La5HfZr6Ag (P-1) by ML-r2SCAN meta-GGA -> formation energy E_f calculated with spin–orbit coupling (SOC) 0.05 eV atom⁻¹